Estimates, from a fitted model

# ML-estimated thermal conductivity [W/(m K)]; ML-estimated melting temperature T_m [K]; ML-estimated mean atomic volume [Å³]; ML-estimated highest phonon frequency [meV]
GeZnAl2S6: 1.96 1300 21.3 61.8
BiAgO2: 1.75 1200 17.52 71.4
MnV6P4: 7.9 2000 12.68 61.6
K2CoSiO4: 2.19 1400 15.14 117
P4/nmm TiGa: 29.7 1700 15.99 34.1
CuBiSBr2: 0.73 760 24.7 35.2
CrGd0.02Nd0.98S3: 1.75 1800 18.89 46.5
AgYSe2: 1.00 1400 24.8 24.5
K3MoO3F3: 1.37 960 16.92 114
Sc0.01Cr0.99SiTe3: 1.14 1100 27.0 62.0
R-3c Sc0.95Y0.05GdO3: 2.74 2500 12.64 82.8
Sn0.9Cd0.1Se2: 2.73 890 26.0 30.5
P6_3mc GdInZn: 15.7 1400 23.0 21.5
K2SnSe3: 0.84 900 32.6 31.8
Rb0.5Tl0.5Ag9Te5: 0.195 1000 25.0 22.1
Rb0.02Tl0.98BiS2: 0.79 1000 26.8 28.7
NaGaS2: 3.50 1200 22.3 47.9
Pbca CrBiS: 1.66 1100 21.9 42.4
Na6Mn2Zn3V2O13: 1.76 1200 13.09 98.8
SiSeS: 4.56 940 26.3 71.8
Zn2HgSe3: 1.27 1400 24.3 28.7
Ba4YbB3O10: 2.31 1800 14.83 157
TcLiO4: 2.77 720 13.33 116
ReS3Sb4TeSe4: 0.69 880 25.6 39.3
Rb2Zn3S4: 1.40 1300 24.0 45.0
GaHg2I7: 0.390 520 41.2 28.3
CuBiSeCl2: 0.82 800 23.1 31.6
KTaSiO5: 2.36 1700 14.00 142
CdIn2SnAs4: 7.5 1000 27.8 28.6
TmSAs: 4.96 1900 19.79 35.0
CsGd(WO4)2: 2.52 1500 14.64 115
Ca3As6N8O6: 4.85 1200 13.64 125